Formula  Space group  Case  Method  Remark  Result
Ti2Gd2I  P6_3/mmc  -  ML-r2SCAN+rVV10  -  compression modulus 56 GPa
AgScGeS3  Cmcm  Sc vacancy, in the growth that favours it most  ML-r2SCAN with HSE06 band edges  further charges may be stable  defect formation energy at mid-gap 0.7 eV